# Neural-network predictions for real and hypothetical materials (not first-principles results)

At the ML-r2SCAN level, SiGe(001) contacted by PdCu₃ shows an energy per unit interface area of 0.22 J/m^2.

At the ML-r2SCAN level, YAs on ZnO(000-1) shows an energy per unit interface area of -1.83 J/m^2.

According to ML-r2SCAN, Ge(110) contacted by La₃Se₄ has an energy per unit interface area of 0.80 J/m^2.

At the ML-r2SCAN level, 4H-SiC(0001) contacted by V₃Pd shows an energy per unit interface area of 1.42 J/m^2.